Machine-learning estimates, not calculations

When Be on Al's site next to interstitial Mn in α-Al2O3 is calculated with surrogate HSE06 (remark: shallow levels aren't counted), the transition level for +3/+2 relative to the VBM is 0.93 eV. When Re at a site normally held by Ga in the first coordination shell of the Be_i defect in crystalline InGaZnO4, with Ga and Zn ordered in rows is calculated with ML-predicted HSE06 (remark: shallow levels aren't counted), the ε(+5/+4) − E_V is 1.4 eV. When a complex of a F_C substitution and interstitial Cl in 4H-SiC is calculated with estimated HSE06 (remark: shallow levels aren't counted), the +2/+1 thermodynamic level (from VBM) is 1.89 eV. When Li on the Zr sublattice adjacent to F at a site normally held by O in monoclinic ZrO2 is calculated with ML-estimated HSE06 (remark: shallow levels aren't counted), the transition level above valence band (+1/0) is 0.84 eV. We ran ML-predicted HSE06 on a Ti atom occupying a Hf site beside Mo replacing a Hf atom in monoclinic HfO2 (space group P21/c) (remark: shallow levels aren't counted) and found that its transition level above valence band (+2/+1) is 2.67 eV. We ran ML-HSE06 on the Cr interstitial next to one Li atom in place of a host Ge atom in rutile GeO2 (space group P42/mnm) (remark: shallow levels aren't counted) and found that its 0/-1 level relative to the VBM is 2.09 eV. When an extra, interstitial Mn atom beside Si replacing a Hf atom in HfZrO4 (space group Pc) (an ordered alloy) is calculated with estimated HSE06 (remark: shallow levels aren't counted), the position of the +4/+3 level above the VBM is 1.67 eV. When a S_Si substitution next to an extra, interstitial nickel atom in diamond cubic Si (space group Fd-3m) is calculated with surrogate HSE06 (remark: shallow levels aren't counted), the +1/0 level, VBM-referenced is 0.68 eV. We ran estimated HSE06 on a complex of substitutional lutetium on the carbon sublattice and an extra, interstitial chlorine atom in diamond (remark: shallow levels aren't counted) and found that its thermodynamic -1/-2 level above the valence band is 5.18 eV. When W on the Y sublattice adjacent to F substituting for O in bixbyite Y2O3 is calculated with ML-estimated HSE06 (remark: shallow levels aren't counted), the location of ε(+3/+2) above the valence band edge is 2.69 eV. When Y at a site normally held by Si directly beside one Be atom in place of a host Si atom in β-Si3N4 is calculated with ML-estimated HSE06 (remark: shallow levels aren't counted), the transition level for -1/-2 relative to the VBM is 1.79 eV. When the La-on-Ga substitution and the Zn-on-Ga substitution side by side in β-Ga2O3 is calculated with ML-predicted HSE06 (remark: shallow levels aren't counted), the ε(0/-1) above the valence band maximum is 1.19 eV. We ran surrogate HSE06 on interstitial N next to interstitial vanadium (V, which isn't a vacancy) in wurtzite AlN (space group P63mc) (remark: shallow levels aren't counted) and found that its ε(+3/+2) − E_v is 0.29 eV. We ran ML-HSE06 on the 1NN complex of the S-on-O substitution with Te occupying one O site in α-quartz SiO2 (space group P3221) (remark: shallow levels aren't counted) and found that its (0/-1) level measured from the valence band maximum is 7.2 eV. We ran estimated HSE06 on Cl on O's site next to Sc on Si's site in hafnon, HfSiO4 (remark: shallow levels aren't counted) and found that its thermodynamic +1/0 level above the valence band is 0.83 eV.